| crystal | space group | case | method | kL (no isotope scattering) [W/m·K] |
|---|---|---|---|---|
| Br4HfO12 | P-1, no. 2 | at T = 300 K | ML-r2SCAN+rVV10 | 1.08 |